ScPt contact on 3C-SiC(100) / ML-r²SCAN with HSE06 band edges (remark: this method failed a lab check) / φ_Bn: 0.51 eV
interface of Si0.03125Ge0.875Sn0.09375 with Ga1−xGex (x = 0.40625), strained to Ge (110) / ML-HSE06 + spin-orbit coupling (remark: this method failed a lab check) / hole barrier from Si0.03125Ge0.875Sn0.09375 into Ga0.59375Ge0.40625: 0.28 eV
Y3UH8 [Fmmm, orthorhombic] / ML-r2SCAN meta-GGA / shear modulus G: 53 GPa
copper(110)/palladium diselenide monolayer junction / ML-r²SCAN+rVV10 with HSE06 band edges (remark: this method failed a lab check) / φ_Bn: 0.87 eV